{"formula": "triclinic C13H9ClF2O2S", "sg": "P-1", "xc": "ML-HSE06", "estimated bandgap energy [eV]": 4.27}
{"formula": "BaH2TeO2F4", "sg": "Pmn21", "xc": "ML-HSE06", "estimated bandgap energy [eV]": 6.45}
{"formula": "PbEr2Se4", "sg": "Pnma", "xc": "ML-HSE06", "remark": "4f levels left out", "estimated bandgap energy [eV]": 2.55}
{"formula": "tetragonal Mg15CoO16", "sg": "P4/mmm", "xc": "ML-HSE06", "estimated bandgap energy [eV]": 4.79}
{"formula": "MgTi11O20", "sg": "P-1", "xc": "ML-HSE06", "estimated bandgap energy [eV]": 1.26}
{"formula": "cubic FeAlCr4S8", "sg": "F-43m", "xc": "ML-HSE06", "estimated bandgap energy [eV]": 1.20}
{"formula": "monoclinic FePtCl6", "sg": "C2/c", "xc": "ML-HSE06", "estimated bandgap energy [eV]": 2.36}
{"formula": "hexagonal Tl2TiSi3O9", "sg": "P63/m", "xc": "ML-G0W0 with spin-orbit coupling", "estimated bandgap energy [eV]": 4.92}